{"compound": "GaNb₆V", "space_group": "P4/mmm", "method": "ML-r2SCAN", "ω_p [eV]": 4.10}